Estimates, from a fitted model

# ML-estimated volume modulus [GPa]; ML-estimated Debye temperature θ_D [K]
ZnBiSeO: 68, 213
KP0.97Sb0.03: 21.1, 245
SrCo12B6: 201, 529
CdSb4: 38.3, 166
KCa3PrSe3O14: 63, 370
TaNb0.9V0.1Cr2O8: 176, 559
Y0.01Be2.99Sb2: 66, 327
Be22Cl: 114, 1153
Ni0.99Cu0.01: 186, 468
ZrSnS4: 34.6, 249
Sb7Se3: 45.5, 198
Te0.98Se0.02: 19.5, 152
P63/mmc Ir0.9Os0.1: 347, 396
GdMgO3: 147, 497
Pm-3n SiF3: 11.6, 226
In2Pb3Te3O12: 52, 242
HfNbZrCr: 120, 230
Mn2Cr3C: 169, 519
BaLa2Ga2O7: 124, 424
AlMo2Te4 (#15): 47.7, 208
IrPd2: 240, 338
YTi2Al4: 97, 502
Rh16.15Fe0.85S15: 157, 366
InFe: 84, 284